| compound | functional | remark | result |
|---|---|---|---|
| Al0.3125Ga0.6875As0.75P0.25–In0.1875Al0.8125As0.1875P0.8125 heterointerface, coherently strained to (001)-oriented GaAs | ML-HSE06 + SOC | this method failed a lab check | valence band step from In0.1875Al0.8125As0.1875P0.8125 to Al0.3125Ga0.6875As0.75P0.25 0.5 eV |
| In0.6875Ga0.3125As/In0.3125Al0.6875As0.5P0.5 on AlAs0.375Sb0.625(001) | ML-HSE06 + SOC | this method failed a lab check | valence band step from In0.3125Al0.6875As0.5P0.5 to In0.6875Ga0.3125As 0.3 eV |